Within ML-r2SCAN, ZrAuIn2 (P4/mmm, no. 123) is found to have a hyperbolic bandwidth of 0.000 eV. Within ML-r2SCAN, CaYIn2Pd15 (P2_1/c, no. 14) is found to have a hyperbolic bandwidth of 0.000 eV. Ca2Mg12Zn4Cu (R-3, no. 148) was studied in ML-r2SCAN, where its hyperbolic bandwidth equals 0.000 eV. Within ML-r2SCAN, CaNi2SiAs (P-4m2, no. 115) is found to have a hyperbolic bandwidth of 0.000 eV.